Estimates, from a fitted model

For each compound: ML-estimated isotropic shear modulus [GPa]; ML-estimated Debye characteristic temperature [K]; ML-estimated melting temperature T_m [K]; ML-estimated atomic volume [Å³/atom]; ML-estimated Young's modulus [GPa]
RbZnCl3 is 7.9 174 600 28.2 20
AuNbCo2Sb2 is 50 265 1300 17.89 130
BC2As (F-43m) is 220 954 2100 9.43 490
Zn3Sn2 is 26.6 244 550 21.2 70
Nb0.8758Ti0.0762V2 is 40.9 329 2000 15.28 110
Ge5N4O4 is 62 506 1700 13.37 150
RuRhNi is 122 464 1700 12.85 320
Ir0.6Fe0.4O2 is 89 469 1600 10.43 240
Ba0.42Ni4Sb9.81Sn2.19 is 41.8 253 1000 23.2 110
Cu1.92O0.9N0.162P0.018 is 15.5 215 1300 13.00 40
Nb3Rh0.98Ni0.02 is 89 392 2100 16.78 250
BeSn3F8 is 11.4 203 600 16.35 27
CrFeCa is 30.5 320 1200 19.36 77
Ca2SiS4 (calcium thiosilicate) is 21.8 346 1600 24.0 56
Eu0.08Hg0.92Te is 14.2 130 860 32.7 37
Zr0.98Ta0.02C0.94 is 169 700 3700 13.23 400